Estimates from a network trained on simulations for known or invented materials (not simulated directly):

ML-r2SCAN+rVV10 with HSE06 band edges predicts that Pm-3m NiAl(110) on Pnma CaTiO3(001) (remark: this method failed a lab check) has a barrier height Φ$_{Bn}$ of 0.18 eV. ML-r²SCAN gives Sn6GeO8 (P63mc) (remark: without LO-TO splitting) a top zone-centre optical mode of 727 cm⁻¹. ML-r²SCAN gives dilute-limit Ge incorporation in elemental rhodium (Rh) (Fm$\bar{3}$m, No. 225) a solution energy E$_{sol}$ (elemental solute reference) of -0.80 eV. ML-r2SCAN+rVV10 predicts that the tetragonal TlAlF$_4$ (001)/hexagonal MoSe$_2$ (0001) interface, coincidence cell 2 (remark: this method failed a lab check) has a work of separation of 0.21 J m-2.